Machine-learning estimates, not calculations

Calculations on the NiGe(210)/Hf(0001) interface with ML-estimated r2SCAN+rVV10 (remark: this method has passed no lab check, and failed one on pairs that react) yield a W_sep of 3.41 J m⁻².